Estimates, from a fitted model

Each compound, then its ML-estimated ΔH_f [eV per atom]
Ca₂Co₃Si₅N₁₁ is -1.0
Al₅₀As₂ is -0.08
Rb2Dy2ZnS5 is -1.9
ZrBr4 is -1.6
TaI4 is -0.53
Be₄Br₆O₁₉ is -0.62
Ba₇Sr₂Lu₆Cu₃O₂₁ is -3.0
Pr₂SiO₅ is -3.6
TlAgS₂ is -0.19
EuPd5 is -0.40
cubic Sb₃Pt (No. 223) is -0.39
Ca₀.₈₃Co₀.₁₇O is -2.9
Fe(BiSe₂)₂ is -0.35
Nb₃O is -1.1
GdSeI is -1.9
BaAuF4 is -2.6